Estimated by a model fitted to DFT

- β-gallium oxide (space group #12), C–Zn complex (Cᵢ–Zn_Ga): surrogate hybrid DFT (HSE06) (remark: shallow levels aren't counted) ε(1+/0) − Ev 2.93 eV
- m-zirconia, Si–S complex (Si_Zr–S_O): estimated hybrid DFT (HSE06) (remark: shallow levels aren't counted) ε(4+/2+) − Ev 1.81 eV
- alpha-quartz SiO2 (space group P3221), Ge on Si's site next to interstitial Fe: surrogate hybrid DFT (HSE06) (remark: shallow levels aren't counted) ε(1+/0) − Ev 4.03 eV
- c-boron nitride, Sr–S complex (Sr_B–S_N): ML-predicted hybrid DFT (HSE06) (remark: shallow levels aren't counted) ε(1+/0) − Ev 1.31 eV
- wurtzite GaN (space group P63mc), La on Ga's site next to interstitial Fe: ML-estimated hybrid DFT (HSE06) (remark: shallow levels aren't counted) ε(3+/2+) − Ev 0.19 eV
- A-type lanthanum oxide, Ni–Te complex (Niᵢ–Te_O): ML-estimated hybrid DFT (HSE06) (remark: shallow levels aren't counted) ε(1+/0) − Ev 2.87 eV
- cassiterite (tin dioxide), Sc–Mg complex (Sc_Sn–Mg_Sn): estimated hybrid DFT (HSE06) (remark: shallow levels aren't counted) ε(1-/2-) − Ev 1.61 eV
- zinc-blende SiGe, O–Sr complex (Oᵢ–Sr_Ge), atomically ordered alloy: ML-hybrid DFT (HSE06) (remark: shallow levels aren't counted) ε(1-/2-) − Ev 1 eV
- rutile GeO2 (space group P42/mnm), In on Ge's site next to Si on Ge's site: ML-hybrid DFT (HSE06) (remark: shallow levels aren't counted) ε(0/1-) − Ev 0.44 eV
- bixbyite yttrium oxide, C–Zn complex (Cᵢ–Zn_Y): estimated hybrid DFT (HSE06) (remark: shallow levels aren't counted) ε(0/1-) − Ev 3.3 eV
- α-Al2O3 (space group R-3c), Ga on O's site next to Ge on Al's site: surrogate hybrid DFT (HSE06) (remark: shallow levels aren't counted) ε(6+/4+) − Ev 1.03 eV
- bixbyite In2O3 (space group Ia-3), S on O's site next to interstitial F: ML-hybrid DFT (HSE06) (remark: shallow levels aren't counted) ε(5+/3+) − Ev 1.01 eV
- HfO2 (space group Pca21), F on O's site next to Na on Hf's site: surrogate hybrid DFT (HSE06) (remark: shallow levels aren't counted) ε(2+/1+) − Ev 0.46 eV
- aluminum nitride, Sn–Mn complex (Sn_Al–Mn_Al): surrogate hybrid DFT (HSE06) (remark: shallow levels aren't counted) ε(0/2-) − Ev 4.93 eV
- diamond-cubic Ge (space group Fd-3m), Be on Ge's site next to a vacancy of Ge: ML-predicted hybrid DFT (HSE06) (remark: shallow levels aren't counted) ε(1-/2-) − Ev 0.31 eV
- zinc-blende ZnS (space group No. 216), Ag at the Zn position paired with B at the Zn position: ML-hybrid DFT (HSE06) (remark: shallow levels aren't counted) ε(1+/0) − Ev 0.32 eV
- wurtzite ZnO (space group P63mc), interstitial Cr next to interstitial H: surrogate hybrid DFT (HSE06) (remark: shallow levels aren't counted) ε(4+/3+) − Ev 0.13 eV
- zinc-blende silicon carbide, Pt–N complex (Pt_Si–N_C): estimated hybrid DFT (HSE06) (remark: shallow levels aren't counted) ε(0/1-) − Ev 1.46 eV
- sinoite (disilicon dinitride oxide), Fe–O complex (Feᵢ–O_N): estimated hybrid DFT (HSE06) (remark: shallow levels aren't counted) ε(2+/1+) − Ev 1.72 eV
- CuAu-type InGaAs₂, Na–Al complex (Na_In–Al_In), atomically ordered alloy: estimated hybrid DFT (HSE06) (remark: shallow levels aren't counted) ε(0/1-) − Ev 0.03 eV
- 2H-tungsten diselenide, S–Be complex (S_Se–Be_W): surrogate hybrid DFT (HSE06) (remark: shallow levels aren't counted) ε(3-/4-) − Ev 1.44 eV
- wurtzite beryllium oxide (space group #186), N–vacancy complex (Nᵢ–V_O): ML-predicted hybrid DFT (HSE06) (remark: shallow levels aren't counted) ε(1-/2-) − Ev 7.65 eV
- zircon-type ZrSiO₄, W–Br complex (W_Si–Br_O): ML-hybrid DFT (HSE06) (remark: shallow levels aren't counted) ε(1-/2-) − Ev 6.03 eV
- beta-silicon nitride (space group #176), Mn–vacancy complex (Mnᵢ–V_N): ML-estimated hybrid DFT (HSE06) (remark: shallow levels aren't counted) ε(2-/3-) − Ev 5.63 eV